Machine-learning estimates (not simulated directly):

According to ML-r2SCAN meta-GGA, melt-quenched amorphous Zr19.5Ti15.3O56N9.1 (remark: a learned potential made the glass) has a static relative permittivity of 28.

According to ML-r2SCAN meta-GGA, melt-quenched amorphous Ti27.9La3.8Al2.8O65.6 (remark: a learned potential made the glass) has a static relative permittivity of 29.

According to ML-r2SCAN meta-GGA, melt-quenched amorphous Si25.9Mg15.8La2.2O26.4N29.7 (remark: a learned potential made the glass) has a static relative permittivity of 10.

According to ML-r2SCAN meta-GGA, melt-quenched amorphous Lu24.6Zr8.3Mg6.7O60.3 (remark: a learned potential made the glass) has a static relative permittivity of 17.

At the ML-r2SCAN meta-GGA level, melt-quenched amorphous Lu21.2La18.8O60 (remark: a learned potential made the glass) shows a static relative permittivity of 20.

According to ML-r2SCAN meta-GGA, melt-quenched amorphous Te21.2Nb10.4O68.4 (remark: a learned potential made the glass) has a static relative permittivity of 26.

According to ML-r2SCAN meta-GGA, melt-quenched amorphous germanium-tellurium-selenium (7 at.% Ge, 28 at.% Te and 65 at.% Se) (remark: a learned potential made the glass) has a static relative permittivity of 16.

According to ML-r2SCAN meta-GGA, amorphous Zn45Al37B18 oxynitride with 5% N (remark: a learned potential made the glass) has a static relative permittivity of 9.

According to ML-r2SCAN meta-GGA, amorphous Bi57Hf23Ta20 oxide (remark: a learned potential made the glass) has a static relative permittivity of 25.

According to ML-r2SCAN meta-GGA, melt-quenched amorphous Hf24.3Ca4.6Ti4.2B2.1O64.8 (remark: a learned potential made the glass) has a static relative permittivity of 18.

At the ML-r2SCAN meta-GGA level, melt-quenched amorphous Sn17.9W7.4Ga6.7O68 (remark: a learned potential made the glass) shows a static relative permittivity of 13.

At the ML-r2SCAN meta-GGA level, melt-quenched amorphous Al11.9Ti9.9Nb7.5Si4.8O65.9 (remark: a learned potential made the glass) shows a static relative permittivity of 14.